The following values are all machine-learning estimates of the named functional's results, rather than calculations or measurements. Some random noise has been added.

For an extra Ti atom between lattice sites at the interface of Si(001) with an overlayer of amorphous In0.8Nb0.2O1.7 (remark: an idealized interface; a learned potential made the glass), estimated r2SCAN gives the bulk-to-interface transfer energy (dopant energy at the best interface site minus that in the semiconductor) as about -1.9 eV.
Entry for a substitutional P atom at the interface that Si3Ge(001) forms with amorphous HfO2 (remark: an idealized interface; a learned potential made the glass): estimated r2SCAN segregation energy per atom (most stable interface position minus a position inside the semiconductor) = -0.7 eV.
The estimated r2SCAN prediction for the dopant segregation energy (best interface site relative to the semiconductor interior, negative if the interface is preferred) of an interstitial Na atom placed at the Yb (fcc)-on-Si(001) interface (remark: an idealized interface) is about -1.35 eV.
Question: For Na at an interstitial site at the interface that Si(001) forms with TaGe2 (remark: an idealized interface), what is the best-site segregation energy (interface minus semiconductor interior) in estimated r2SCAN? Answer: about -1.3 eV.
The estimated r2SCAN number for the interface segregation energy (referenced to the dopant inside the semiconductor, negative if the best interface site attracts it) of Bi substituting for Si located at the SiGe(110)/RuO2 (rutile type) boundary (remark: an idealized interface) is -0.95 eV.
For an extra Ti atom between lattice sites at the interface between RhGe and Ge(001) (remark: an idealized interface), the estimated r2SCAN minimum segregation energy (interface minus semiconductor interior, at the most favourable site) is -2.9 eV.
With exchange and correlation described by estimated r2SCAN, the segregation energy (best interface site versus semiconductor bulk, negative values favour pile-up) for the Mo2B/Si(001) heterointerface hosting a substitutional Al atom (remark: an idealized interface) is -1.1 eV.
Within estimated r2SCAN, the interface segregation energy (referenced to the dopant inside the semiconductor, negative if the best interface site attracts it) for one Nb atom in an interstitial position at the Cu/Ge(001) interface (remark: an idealized interface) comes to about -2.4 eV.
According to estimated r2SCAN, the interface segregation energy (referenced to the dopant inside the semiconductor, negative if the best interface site attracts it) for an extra Mo atom between lattice sites placed at the V3Sn-on-Si(111) interface (remark: an idealized interface) equals -2.1 eV.
Entry for an interstitial Mo atom at the interface between Hf5Ga3 and Si(001) (remark: an idealized interface): estimated r2SCAN segregation energy = -3.7 eV.
Evaluating the dopant segregation energy for an interface between amorphous Zr0.8Sc0.2O1.9 and Ge(001) containing interstitial Cr (remark: an idealized interface; a learned potential made the glass) with estimated r2SCAN gives -1.56 eV.
The value we adopt for the estimated r2SCAN bulk-to-interface segregation energy of an interstitial Pt atom at the plane of contact between PtGe2 and Si(110) (remark: an idealized interface) is -2.12 eV.
Next is a single N interstitial at the interface of ScIn3 on Si(001) (remark: an idealized interface), where estimated r2SCAN puts the segregation energy per atom (most stable interface position minus a position inside the semiconductor) at -3.40 eV.
Estimated r2SCAN predicts the bulk-to-interface segregation energy for the As_Si substitutional defect at the SiGe(110) face beneath a layer of TiSi2 (remark: an idealized interface) to be -1.2 eV.
The estimated r2SCAN interfacial dopant segregation energy for interstitial Co in the interfacial region of Mo/Si(001) (remark: an idealized interface) is about -2.7 eV.
At the estimated r2SCAN level, the segregation energy (minimum dopant energy over interface sites minus its energy within the semiconductor) for the S_Si substitutional defect at the interface of amorphous Sn0.6Zn0.4O1.6 on Si(001) (remark: an idealized interface; a learned potential made the glass) is -2.58 eV.
Using estimated r2SCAN, we find that the solute segregation energy (energy with the dopant at its preferred interface site less that with it in the semiconductor) for an interstitial Ru atom placed at the Zr3Si2 (U3Si2 type)-on-Ge(111) interface (remark: an idealized interface) is about -2.81 eV.
Going by estimated r2SCAN, the segregation energy (negative when the best interface site is more stable than a site inside the semiconductor) for ZrGe on Ge(001) with C on the Ge sublattice at the interface (remark: an idealized interface) should be -1.5 eV.
